Approximate values: calculated results with some random noise added.

With approximate HSE, the pairing energy (EF at the VBM, energy released on pairing) for Be substituting for In paired with Cd substituting for In in zinc-blende InP (remark: the host may rearrange around Be_In–Cd_In(0)) is 0.85 eV.
In the case of a germanium–oxygen divacancy in rutile GeO2 (remark: v_Ge–v_O can rearrange into a lower defect; v_Ge(-4) may not be converged; v_Ge can rearrange into a lower defect), the pairing energy (Vac_Ge^{-4} + Vac_O^{+2} → (Vac_Ge-Vac_O)^{-2}, energy released on pairing) from approximate r²SCAN is 4.8 eV.
In this work, the pairing energy (O_i^{0} + O_i^{+2} → (O_i-O_i)^{+2}, energy released on pairing) for the O self-interstitial paired with the O self-interstitial in A-La2O3 (remark: the host may rearrange around O_i(+2)) at the approximate r²SCAN level is -0.63 eV.
For a system consisting of Sc substituting for Si paired with interstitial O in 4H-SiC, the approximate r²SCAN pairing energy (Sc_Si^{0} + O_i^{+1} → (Sc_Si-O_i)^{+1}, energy released on pairing) is 1.4 eV.
For a system consisting of a vacancy of O next to interstitial H in beta-Ga2O3 (C2/m), the approximate HSE pairing energy (Vac_O^{+2} + H_i^{+1} → (Vac_O-H_i)^{+3}, energy released on pairing) is about -0.62 eV.
When La on Hf's site next to a vacancy of O in HfSiO4 (I41/amd) is treated with approximate HSE, the pairing energy (EF at the VBM, energy released on pairing) is 0.47 eV.
